Approximate values: calculated results with some random noise added.

Going by approximate HSE06 with spin–orbit coupling, the energy change on segregation from the bulk for C_Si at the a-Ti<sub>0.62</sub>(Si,Ge)0.38/Si<sub>0.5</sub>Ge<sub>0.5</sub> contact (sample 1, plane 3, site 1, neighbours: 2 Ge, 2 Si) should be about -0.06 eV.
Q: What is the approximate r2SCAN+rVV10 with HSE06 band edges valence band offset E<sub>v</sub>(MoSe<sub>2</sub>) − E<sub>v</sub>(HfSe<sub>2</sub>) for monolayer HfSe<sub>2</sub> stacked on monolayer MoSe<sub>2</sub> (remark: this method failed a lab check: barrier for holes)? A: about 0.0 eV.
System: the Va<sub>O</sub>-Sn<sub>In</sub> complex in bixbyite In<sub>2</sub>O<sub>3</sub> (Ia-3); functional: approximate DFT-HSE06; metastable (2+/+) CTL below the CBM: 0.94 eV.
When the Sc<sub>Al</sub>-C<sub>N</sub> complex in AlN is treated with approximate DFT-HSE06, the binding energy E<sub>b</sub> (neutral pair from neutral constituents, positive if bound) is about 0.92 eV.
Q: What is the approximate DFT-HSE06 (0/3−) CTL below the CBM for Ta on Zr's site next to a vacancy of Zr in monoclinic ZrO2 (P21/c) (remark: the host may rearrange around Ta_Zr–v_Zr(0))? A: about 3.86 eV.
[approximate r2SCAN+rVV10 with HSE06 band edges] The valence band offset E<sub>v</sub>(Cu<sub>2</sub>ZnSiS<sub>4</sub>) − E<sub>v</sub>(MoTe<sub>2</sub>) for Pmn21 Cu2ZnSiS4(010) on P63/mmc MoTe2(0001) is -0.16 eV.
Entry for O_As at the Al<sub>0.5</sub>Ga<sub>0.5</sub>As/GaAs(001) interface (1.56×10¹⁴ cm⁻²): approximate DFT-HSE06 bulk-to-interface segregation energy ΔE<sub>seg</sub> (GaAs bulk reference) = -1.12 eV.
For the bulk-to-interface segregation energy ΔE<sub>seg</sub> (GaAs bulk reference) of Sb in place of As at the interface of AlAs on GaAs(001) (1.56×10¹⁴ per cm²), approximate DFT-HSE06 yields about 0.0 eV.
For vanadium hopping between interstitial positions in GaAs (2+ charge state, unpaired electrons: 3), the approximate DFT-HSE06 migration barrier for 3D percolation is 1.67 eV.
Here the binding energy E<sub>b</sub> (Sn<sub>In</sub><sup>•</sup> + Va<sub>Ga</sub>′′′ → (Sn<sub>In</sub>-Va<sub>Ga</sub>)′′, positive if bound) for the Va<sub>Ga</sub>-Sn<sub>In</sub> complex in CuAu-type InGaAs<sub>2</sub> (long-range-ordered alloy) (remark: Sn_In–v_Ga can rearrange into a lower defect; v_Ga can rearrange into a lower defect) is given by approximate DFT-r2SCAN as about 0.50 eV.
The (−/2−) CTL above the VBM for the Va<sub>W</sub>-O<sub>S</sub> complex in 2H-WS<sub>2</sub> (P6<sub>3</sub>/mmc), according to approximate DFT-HSE06, is about 0.83 eV.
[approximate DFT-r2SCAN] The migration barrier for 3D percolation for sodium hopping between interstitial positions in ZnTe (1+ charge state) is about 1.0 eV.
Result for monolayer GaS stacked on monolayer phosphorene (remark: this method failed a lab check: barrier for holes), approximate r2SCAN+rVV10 with HSE06 band edges level, valence band offset E<sub>v</sub>(phosphorene) − E<sub>v</sub>(GaS): about 1.50 eV.
Result for the CdPt/amorphous HfO<sub>2</sub> interface (remark: a learned potential made the glass), approximate DFT-r2SCAN level, unrelaxed work of separation: 1.0 J m-2.
Going by approximate r2SCAN+rVV10 with HSE06 band edges, the conduction band offset E<sub>c</sub>(WSi<sub>2</sub>N<sub>4</sub>) − E<sub>c</sub>(SnSe) for WSi2N4 on SnSe should be about 0.20 eV.
Property: impurity-vacancy binding energy (positive for attraction); system: diffusion of the Au<sub>Nb</sub>-Va<sub>Nb</sub> complex in Nb; approximate DFT-r2SCAN value: 0.29 eV.
We consider an YScO<sub>3</sub> (100) [Pnma]/LiO (11-20) [P6<sub>3</sub>/mmc] stack, for which the approximate r2SCAN+rVV10 with HSE06 band edges valence band offset E<sub>v</sub>(YScO<sub>3</sub>) − E<sub>v</sub>(LiO) is -0.1 eV.
For a BaO<sub>2</sub> (001) [I4/mmm]/CaP (10-10) [P-62m] stack, the valence band offset E<sub>v</sub>(BaO<sub>2</sub>) − E<sub>v</sub>(CaP) at the approximate r2SCAN+rVV10 with HSE06 band edges level of theory is -2.59 eV.
